ML-DFT-r2SCAN gives Hg8TeSeS3O3(101) (P2_1/m, monoclinic) an IP of 5.7 eV.
ML-r2SCAN+rVV10 with HSE06 band edges gives F-43m GaSb(110)/P2_1/c TaON(100) a VBO (GaSb relative to TaON) of 2.7 eV.
ML-r2SCAN with HSE06 band edges predicts that the PdCoO2/O-terminated diamond(111) metal-semiconductor junction (remark: this method failed a lab check) has a φBn of 3.7 eV.
ML-DFT-r2SCAN predicts that Ba2LaZr3AsO8 (P1, triclinic) (at 300 K) has a monoisotopic lattice thermal conductivity of 2.0 W m-1 K-1.